Estimates, from a fitted model

# ML-estimated rigidity [GPa]; ML-estimated Debye temperature [K]; ML-estimated ΔH_f [eV per atom]
CdSb2: 15.9 170 -0.03
Hf1.04Mn0.96Pt0.1P0.9 (space group No. 62): 100 400 -1.00
elemental fluorine: 3.52 160 -0.22
Gd2SiF2: 43.5 330 -2.74
CsCuF3: 16.4 230 -2.37
AlAg2B2: 59 380 -0.02
Fe2.9Co0.1Ga: 57 370 -0.13
WO0.094N0.846: 148 420 -0.38
Cd2In2Te5: 13.6 150 -0.43
CaSr0.16Te1.84As2: 20.3 210 -0.82
HfSe5: 13.4 160 -0.74
CrMnPt: 79 330 -0.34
Ga0.99Ni0.01: 34.8 310 -0.07
Ba5Cd3PdPt3: 17.1 160 -0.65
Ti2Ta3 (space group P63/mmc): 36.9 200 -0.02
Hf3Si: 75 270 -0.60
RuBr1.8Cl0.2O: 16.2 190 -0.70
GdEr4Cd: 27.1 180 -0.20
Mg3Sb1.4179As0.0746Bi0.4975Te0.01: 15.1 210 -0.47
Ca3GdRhO6: 66 460 -2.91
TaTiCo (space group No. 229): 68 310 -0.26
Ba2BiFe3O7: 46.8 340 -2.06
Sc0.998Mn0.002NbO4: 72 550 -3.38
Nb2CdSi: 78 350 -0.34
Nb5B6: 210 770 -0.84
Si0.2P1.8Pt (space group Pa-3): 111 440 -0.68
Ba2AuCu3O7: 35.6 290 -1.46
Ba2GeO4: 34.3 310 -2.83
Cs2PtC4N4: 8.5 160 -0.21
SrZrCo2O5: 67 440 -2.51
Ca2.99Ni0.01Fe1.95Al0.05Ge3O12: 74 600 -2.44
BaMn1.37Fe0.63Sb2: 24.3 210 -0.58